Predictions of a model fitted to DFT for real and hypothetical materials:

ML-r2SCAN and r2SCAN+rVV10 run on BiSeS2 (P2_1) finished: ionic permittivity = 16
ML-DFT-r2SCAN run on CsUO11As3 (R-3c) finished: ionic permittivity = 3.9
ML-DFT-r2SCAN run on BeZnSi2As4 (I-4) finished: ionic permittivity = 1.3
ML-DFT-r2SCAN run on In5NaS8 (C2/m) finished: ionic permittivity = 14
ML-r2SCAN and r2SCAN+rVV10 run on KBaBi (P-421m) finished: ionic permittivity = 6
ML-r2SCAN and r2SCAN+rVV10 run on YCS3 (Pnma) finished: ionic permittivity = 6
ML-DFT-r2SCAN run on IrLaSrH6Te (P2/m) finished: ionic permittivity = 9
ML-DFT-r2SCAN run on InCu3O3 (P-1) finished: ionic permittivity = 5
ML-DFT-r2SCAN run on SnOsTe (P2_1/c) finished: ionic permittivity = 10
ML-r2SCAN+U and HSE06 run on CoTa2O6 (P42/mnm) finished: ionic permittivity = 29
ML-DFT-r2SCAN run on ZnZrF6 (Fm-3m) finished: ionic permittivity = 5
ML-r2SCAN and r2SCAN+rVV10 run on Al2Sr3O6 (Pa-3) finished: ionic permittivity = 8
ML-DFT-r2SCAN run on Zr3C2O8 (C2/c) finished: ionic permittivity = 12
ML-r2SCAN+U and HSE06 run on CrCeAsO6 (C2) finished: ionic permittivity = 16
ML-DFT-r2SCAN run on NdBa2SbO6 (P2_1/c) finished: ionic permittivity = 17
ML-DFT-r2SCAN run on CuMg4KP5O18 (P1) finished: ionic permittivity = 3.7
ML-DFT-r2SCAN run on Bi2CaB4O10 (P-1) finished: ionic permittivity = 10
ML-DFT-r2SCAN run on Ga2SrO4 (P2_1) finished: ionic permittivity = 7
ML-DFT-r2SCAN run on Ir2CdSe4 (R-3c) finished: ionic permittivity = 2.0
ML-r2SCAN+U and HSE06 run on Ca4CuSi4Ni3O16 (Imma) finished: ionic permittivity = 6
ML-r2SCAN and r2SCAN+rVV10 run on Cr2PtO8 (C2/m) finished: ionic permittivity = 2.6
ML-r2SCAN and r2SCAN+rVV10 run on SnGe2N6O18 (Pmm2) finished: ionic permittivity = 6
ML-r2SCAN+U and HSE06 run on La3MgBiS7 (Aem2) finished: ionic permittivity = 18
ML-r2SCAN and r2SCAN+rVV10 run on CuLiO2 (P2_1/m) finished: ionic permittivity = 6